Values estimated by a neural network for known or invented materials (not first-principles results).

- Cr3Ni (space group Pm-3n), (111) slab: an ML model of the study of adsorption in HSE06+D4 (starting from r2SCAN+rVV10's structures) HSE06-D4 adsorption energy of CO -2.65 eV
- La3SeSO (space group Immm): ML-HSE06 hybrid DFT estimated electronic band gap 0.00 eV
- Zr3Ta6PbSnC7 (space group P3m1): ML-r2SCAN meta-GGA shear modulus 110 GPa
- Rb4Nb9O16 (space group Fmm2), (113) slab: ML-DFT (PBEsol) surface energy σ 0.73 J m-2
- C5H8CuO5 (space group P21/c): ML-r2SCANh ε_inf 2.57
- ordered Sn0.75Ge0.25S (space group R3m): ML-r2SCAN+rVV10 me* 0.32 m_e
- SiAsBi (space group Cmcm), (100) slab: ML-r2SCAN meta-GGA work function φ 4.32 eV
- AlAs0.1875Sb0.8125/In0.1875Al0.8125As0.25Sb0.75 on AlSb(110): ML-HSE06 with spin–orbit coupling (remark: this method failed a lab check) conduction band discontinuity ΔEc (positive if higher in the second layer) 0.01 eV
- Sb(0001) on SrMoO4(112) (scheelite structure): ML-r2SCAN+rVV10 with HSE06 band edges electron Schottky barrier 1.27 eV
- Bi8S3 (space group R-3m), (10-11) slab: ML-r2SCAN meta-GGA work function φ 4.27 eV
- tetragonal InGaAs2(100) [zincblende (110)]/trigonal AlAsO4(01-12) junction, coincidence cell 2: ML-r2SCAN+rVV10 (remark: this method failed a lab check) interfacial work of separation 1.01 J m-2
- AgZnGaTe3 (space group Cm), interstitial H: an ML model of the study of a defect (r2SCAN+rVV10, against HSE06's band edges) (remark: further charges may be stable) defect formation energy E_f (EF at midgap, most favorable chemical potentials) 1.75 eV
- Sr2BiYS5 (space group Cmc21): ML-r2SCAN+rVV10 estimated electronic band gap 1.82 eV
- BaCuAg3Bi3O8 (space group R-3m), Ag on Bi's site: ML-r2SCAN with HSE06 band edges (remark: further charges may be stable) (1-/0) acceptor level above the valence band 0.61 eV
- LaNpO2(CN2) (space group Cm): ML-HSE06 hybrid DFT estimated electronic band gap 2.90 eV
- Fe3Si contact to ZnO(000-1): ML-r2SCAN meta-GGA specific interface energy γi 1.15 J m-2
- CeGd3O6 (space group Ia-3): ML-HSE06 hybrid DFT estimated electronic band gap 2.46 eV
- cubic NbN(100)/cubic Cu2O(111) stack: ML-r2SCAN+rVV10 with HSE06 band edges (remark: this method failed a lab check) electron Schottky barrier 0.66 eV
- Zn2NiPdFe4 (space group Amm2): ML-r2SCAN meta-GGA shear modulus 53 GPa
- a-Hf51As18Te16Se15 (at.%): ML-r2SCAN+rVV10 (remark: a learned potential made the glass) energy of formation ΔEf -0.85 eV/atom
- Cu2GaTePS3 (space group Cm): ML-r2SCAN meta-GGA electronic contribution to the dielectric constant from r2SCAN 9.8
- C8H6CrO4 (space group P-1), (112) slab, from the bulk band edges: ML-HSE06 hybrid DFT IP 6.43 eV
- β-Al0.5In0.25Ga1.25O3/β-Al1.5In0.25Ga0.25O3 heterojunction on a (010) β-Al0.75In0.5Ga0.75O3 substrate: an ML model of a dielectric-dependent hybrid with spin–orbit coupling (remark: this method failed a lab check) valence band discontinuity ΔEv (positive if higher in the first layer) 0.31 eV
- amorphous Hf74Ta26 oxide: ML-r2SCAN+rVV10 (remark: a learned potential made the glass) volumetric mass density 9.10 g/cm3